| Compound | Symmetry | Case | Functional | Remark | Result |
|---|---|---|---|---|---|
| KNbO₃/La₀.₅Y₀.₅Al₀.₇₅Sc₀.₂₅O₃ (substrate: K₀.₅Na₀.₅Nb₀.₅Sb₀.₅O₃(001)) | - | - | an ML model of a dielectric-dependent hybrid+SOC | this method failed a lab check | hole barrier from the first layer into the second layer 0.18 eV |
| Nb₃N | Pm3̄n | neutral niobium vacancy, Nb-rich | ML-r2SCAN | - | energy of formation 2.91 eV |
| SiGe (Ge fraction 0.71875)/SiGe (Ge fraction 0.5) (substrate: Si₀.₂₅Ge₀.₇₅(110)) | - | - | ML-HSE06+SOC | this method failed a lab check | electron barrier from the first layer into the second layer -0.13 eV |
| glassy SiZrON (21.8 at.% Si, 15.8 at.% Zr, 37.5 at.% O and 25 at.% N) | - | - | ML-r2SCAN+rVV10 | a learned potential made the glass | ρ 3.98 g cm⁻³ |
| YAs₂ | Cmce | - | ML-r2SCAN+rVV10 | - | plasma energy ħω_p 4.53 eV |
| GeO₂ | P3₂21 | interstitial gold, in the growth that favours it most | ML-r2SCAN with HSE06 band edges | further charges may be stable | midgap formation energy 1.92 eV |
| Cu2ZrTi | Fm-3m | (110) surface | ML-RPBE | - | ΔE_O (RPBE) -2.66 eV |
| CsLi₂Bi | Pmmn | - | ML-r2SCAN+rVV10 | - | r2SCAN-BTE orientationally averaged lattice thermal conductivity at 300 K in the isotopically pure limit 1.39 W/mK |
| MoGa₄ | Im3̄m | (111) surface plane | ML-r2SCAN | - | work function 4.36 eV |
| BaRh₃Ge₂ | Imma | neutral germanium vacancy, Ge-rich | ML-r2SCAN | - | energy of formation 3.14 eV |
| RbAc₂PTe₂ | P3̄m1 | (101̄2) surface plane | ML-r2SCAN+rVV10 | - | IP 4.12 eV |
| Lu2HfN | Immm | (101) surface | ML-r2SCAN | - | surface energy γ 1.54 J/m2 |